Calculated results with some random noise added

In2O3, interstitial Au atoms in charge state +1, bixbyite
functional: approximate r2SCAN
kinetic barrier to long-range diffusion (in all three dimensions): 1.17 eV

2H-WSe2, vacancy on the W sublattice in the first coordination shell of P substituting for Se
functional: approximate HSE06
remark: P_Se–v_W(0) can rearrange into a lower defect; P_Se–v_W can rearrange into a lower defect
fixed-charge binding energy for P_Se(0) + v_W(0) → P_Se–v_W(0): 0.79 eV

beta-Ga2O3 in C2/m, N_O-V_O pair
functional: approximate HSE06
depth of the +1/-1 level below the CBM: 0.8 eV

HfZrO4 in Pc, C on O's site next to N on O's site, an ordered alloy
functional: approximate HSE06
remark: a level of C_O–N_O may be missing
association energy for C_O(-2) + N_O(-1) → C_O–N_O(-3): -0.47 eV

diamond cubic Si in Fd-3m, complex of substitutional Zn on the Si sublattice and a Ni atom at an interstitial site
functional: approximate HSE06
binding energy (positive if they attract) (between neutral defects): 1.06 eV

β-Si3N4, V_N vacancy beside P substituting for Si
functional: approximate HSE06
remark: P_Si–v_N can rearrange into a lower defect
transition level above valence band (0/-3): 4.4 eV

SiGe, ordered as zinc blende (the real alloy is random), P_Ge-H_i complex
functional: approximate HSE06
Fermi-level-dependent binding energy at mid-gap: 0.74 eV

germanium, Mn atom at an interstitial site [+2], unpaired electrons: 5
functional: approximate r2SCAN
long-range migration barrier (in all three dimensions): 0.17 eV